Approximate values from a learned model for materials that may not exist (not simulated directly)

ML-r2SCAN+rVV10 with HSE06 band edges run on F-43m ZnS(100) on Immm K2PtS2(001), fit 3 finished: valence band offset (film relative to the substrate) = -0.89 eV
ML-r2SCAN+rVV10 with HSE06 band edges run on P-3m1 SrMg2Sb2(0001)/P63/mmc MoS2(0001) stack finished: valence band offset (film relative to the substrate) = 1.22 eV
ML-r2SCAN+rVV10 with HSE06 band edges run on Pnma GdAlO3(100)/P42/nmc Zn3P2(100) stack (remark: 4f levels left out) finished: valence band offset (film relative to the substrate) = -3.68 eV
ML-r2SCAN+rVV10 with HSE06 band edges run on P-3m1 CaMg2Sb2(0001)/I41/a CaMoO4(101) stack finished: valence band offset (film relative to the substrate) = 4.55 eV
ML-r2SCAN+rVV10 with HSE06 band edges run on I-42d CdGeAs2(110)/R-3m NaN3(01-12) stack finished: valence band offset (film relative to the substrate) = 2.32 eV
ML-r2SCAN+rVV10 with HSE06 band edges run on Pnma GdGaO3(001)/F-43m ZnSe(110) stack (remark: 4f levels left out) finished: valence band offset (film relative to the substrate) = -2.16 eV
ML-r2SCAN+rVV10 with HSE06 band edges run on Fm-3m Li2O(111) on C2/c NdNbO4(010) (remark: 4f levels left out) finished: valence band offset (film relative to the substrate) = 2.05 eV
ML-r2SCAN+rVV10 with HSE06 band edges run on R-3m CuAlO2(01-12)/Ia-3 AgSbF6(110) stack finished: valence band offset (film relative to the substrate) = 1.99 eV